A fitted model's guesses for real and hypothetical materials:

When AgH3C5O3S [P-1] is calculated with ML-r2SCAN, the shear elastic modulus is 7.9 GPa.
When Cr2 Ir8 Ni1 [C2/m] is calculated with ML-r2SCAN, the shear elastic modulus is 183 GPa.